Properties predicted by machine learning for materials that may not exist (not first-principles results).

According to ML-r2SCAN+rVV10, tetragonal ordered Mg0.6Hg0.4S [I-4m2] has a compression modulus of 61 GPa.
According to ML-r²SCAN, triclinic Al1 Dy1 Ga1 O6 Y1 [P-1] has a static εr of 17.